formula; space group; theory; high-frequency relative permittivity
Mg2V6CoGe12O36; P4/m; ML-HSE06, on the structure from r2SCAN+U; 3.85
RbLuF4; P21/m; ML-r²SCAN; 2.16